At the ML-r2SCAN+U shifted to the HSE06 gap level, V3O3(PO4)2 (#14) shows a refractive index at long wavelengths of 2.02. According to ML-r2SCAN+rVV10 and r2SCAN, CsKI2 (Fd-3m) has a strongest infrared line of 97 cm-1. According to ML-r2SCAN, Mg56GeSi7N48 (#22) has a longitudinal sound speed of 9.25 km/s. At the ML-r2SCAN+rVV10 shifted to the HSE06 gap level, Gd2GeI2 (P-3m1) shows an onset of direct absorption at 10 per μm of 0.84 eV. According to ML-r2SCAN, Ba2Pd6InSi (R-3m) has an elastic constant (C12) of 66 GPa. According to ML-r2SCAN+U, Cu2NiWO6 (#146) (temp. 300 K) has a median speed (heat carriers) of 2.79 km/s. According to ML-r2SCAN, Y4Mg4FePd4C3 (#10) has an interband ε2 (3 eV) of 9.6. At the ML-r2SCAN+rVV10 with HSE06 band edges level, La on Hg's site in AgHg2AlTe4 (I-42m) (in the growth that favours it most) (remark: further charges may be stable) shows a formation energy with Fermi level at valence band top (charge +1) of 0.88 eV.